A fitted model's guesses for known or invented materials

Crystal, Symmetry, Theory, Cohesive energy with SOC [eV/atom]
Se3Bi4Au2, C2/m, ML-r2SCAN, 2.5
Ba2IrPt3Rh4, P21/m, ML-r2SCAN, 5.0